Learned estimates of DFT results for real and hypothetical materials

ML-r²SCAN+rVV10 with HSE06 band edges gives Cu3Au(111) on LiCl(110) (rock salt structure) a Schottky barrier to the conduction band of 4.08 eV.